Machine-learning estimates, not calculations

Q: What does ML-r2SCAN+rVV10 give for P4/mmm BaNb4O6(001) on I4/mmm Pt2Si(101)?
A: The ideal work of separation (W_sep) is 1.43 J m-2.

Task: estimate the ML-r2SCAN+rVV10 result for P63/mmc ZrNi3(0001) on Im-3m W(110).
Answer: ideal work of separation (W_sep) 4.63 J m-2

Task: estimate the ML-r2SCAN+rVV10 result for the orthorhombic YGe(010)/delafossite PtCoO₂(011̄2) interface.
Answer: ideal work of separation (W_sep) 2.69 J m-2

Q: What does ML-r2SCAN+rVV10 give for an iron(110) coating on titanium nitride (110) (rock salt structure) (remark: this method has passed no lab check, and failed one on pairs that react)?
A: The separation work is 3.59 J m-2.

Q: What does ML-r2SCAN+rVV10 give for the WC-type molybdenum phosphide (0001)/bcc molybdenum(111) interface?
A: The ideal work of separation (W_sep) is 4.89 J m-2.

Q: What does ML-r2SCAN+rVV10 give for the wolframite indium niobate (110)/half-Heusler TaRuSb(110) interface?
A: The ideal work of separation (W_sep) is 1.7 J m-2.

Q: What does ML-r2SCAN+rVV10 give for the trigonal Ni₂In₃(101̄0)/c-BN(111)A interface (remark: this method failed a lab check: work of separation)?
A: The ideal work of separation (W_sep) is 2.13 J m-2.

Task: estimate the ML-r2SCAN+rVV10 result for Fm-3m PbS(111) on I41/amd ThSiO4(100).
Answer: ideal work of separation (W_sep) 0.36 J m-2